Values estimated by a neural network for possibly hypothetical materials.

a-Al31.3Si8.8O50.3N9.6
functional: ML-r2SCAN
remark: a learned potential made the glass
static dielectric constant: 8.1

Al5CoPt3 [No. 194]
functional: ML-r2SCAN
formation energy: -0.88 eV per atom

AlMgCaPN4 (011) [No. 2]
functional: ML-r2SCAN
surface energy: 1.58 J/m²

R-3m BaSiF6(11-20) on Fm-3m LaH2(111)
functional: ML-r2SCAN+rVV10
remark: this method failed a lab check
work of separation: 0.72 J/m²

Sr3WN4 [Fmm2]
functional: ML-r2SCAN
shear modulus: 32.1 GPa

ZrLaF7 [No. 5]
functional: ML-r2SCAN
remark: without LO-TO splitting
highest zone-center phonon frequency: 603 cm⁻¹

TiMgO3 [No. 148], zirconium atom occupying a titanium lattice site (Zr_Ti)
functional: ML-HSE06
remark: further charges may be stable
transition level above valence band (+1/0): 0.73 eV

Pt2WSi3 [No. 26]
functional: ML-r2SCAN
formation energy: -0.51 eV per atom